# ML estimates for known or invented materials (not calculations)

Calculations on CdB2SiP4 (I-42m, No. 121) (temperature: 300) with ML-r2SCAN+rVV10 yield a r2SCAN-BTE orientationally averaged lattice thermal conductivity at 300 K in the isotopically pure limit of 30.0 W/m·K.
With ML-r2SCAN on a learned potential's paths, we obtain for Hf vacancy (V_Hf) diffusion in Hf5Pd3 (P63/mcm, No. 193) (path: the easiest) an activation energy for migration of 0.91 eV.